tetragonal Si3As4 (space group #121), Si vacancy by ML-HSE06 (remark: further charges may be stable) → ε(+1/0) − E_v 0.2 eV
tetragonal ScVO4 (space group #141), Ge-on-vanadium substitution by ML-DD-RSH-CAM (remark: further charges may be stable) → ε(+1/0) − E_v 1.0 eV
CuIn3As2Se2 (space group P-42m), W on Cu's site by ML-HSE06 (remark: further charges may be stable) → ε(+1/0) − E_v 0.5 eV
cubic Y3Cu3Sb4 (space group #220), Se-on-Sb substitution by ML-r2SCAN with HSE06 band edges (remark: further charges may be stable) → ε(+1/0) − E_v 0.6 eV
cubic In7GaP8 (space group #216), Mg-on-In substitution by ML-HSE06 (remark: further charges may be stable) → ε(+1/0) − E_v 0.0 eV
orthorhombic Ca2ErVO6 (space group #36), Fe-on-Er substitution by ML-DD-RSH-CAM (remark: further charges may be stable; 4f levels left out) → ε(+1/0) − E_v 1.3 eV
rhombohedral RbPt2S3 (space group #166), As-on-S substitution by ML-r2SCAN with HSE06 band edges (remark: further charges may be stable) → ε(+1/0) − E_v 0.5 eV
hexagonal BN (space group #194), Ge-on-B substitution by ML-PBE0 (remark: further charges may be stable) → ε(+1/0) − E_v 3.0 eV
monoclinic Ti4Ta2O13 (space group #12), Ta-on-Ti antisite defect by ML-DD-RSH-CAM (remark: further charges may be stable) → ε(+1/0) − E_v 4.2 eV
hexagonal Ge3N4 (space group #176), N vacancy by ML-DD-RSH-CAM (remark: further charges may be stable) → ε(+1/0) − E_v 2.9 eV
rhombohedral BaZn3(SiO3)4 (space group #155), Ba-on-Zn antisite defect by ML-r2SCAN with HSE06 band edges (remark: further charges may be stable) → ε(+1/0) − E_v 1.0 eV
Cd3BeTe4 (space group I-42m), F on Te's site by ML-HSE06 (remark: further charges may be stable) → ε(+1/0) − E_v 1.3 eV
cubic Y2(CO3)3 (space group #199), Hf-on-Y substitution by ML-HSE06 (remark: further charges may be stable) → ε(+1/0) − E_v 6.0 eV
fersmite (CaNb2O6), N-on-O substitution by ML-HSE06 (remark: further charges may be stable) → ε(+1/0) − E_v 2.0 eV
monoclinic C11H19NO5 (space group #4), C interstitial by ML-HSE06 (remark: further charges may be stable) → ε(+1/0) − E_v 2.1 eV
LuN (space group Fm-3m), Si on N's site by ML-HSE06 (remark: further charges may be stable) → ε(+1/0) − E_v 0.6 eV
cubic K2S (space group #225), S vacancy by ML-DD-RSH-CAM (remark: further charges may be stable) → ε(+1/0) − E_v 3.6 eV
monoclinic Sr2P2S6 (space group #14), N-on-S substitution by ML-r2SCAN with HSE06 band edges (remark: further charges may be stable) → ε(+1/0) − E_v 0.8 eV
Ba4W3S7 (space group Fm-3m), W on Ba's site by ML-HSE06 (remark: further charges may be stable) → ε(+1/0) − E_v 0.9 eV
rhombohedral HgGa4As4Se (space group #160), H interstitial defect by ML-HSE06 (remark: further charges may be stable) → ε(+1/0) − E_v 0.9 eV
hexagonal CaAs (space group #189), S-on-As substitution by ML-HSE06 (remark: further charges may be stable) → ε(+1/0) − E_v 0.1 eV
monoclinic YP3N6 (space group #11), N vacancy by ML-DD-RSH-CAM (remark: further charges may be stable) → ε(+1/0) − E_v 2.9 eV
orthorhombic Mg2InPN4 (space group #31), S-on-N substitution by ML-r2SCAN with HSE06 band edges (remark: further charges may be stable) → ε(+1/0) − E_v 3.1 eV
orthorhombic NaMgP (space group #36), P-on-Mg antisite defect by ML-DD-RSH-CAM (remark: further charges may be stable) → ε(+1/0) − E_v 1.5 eV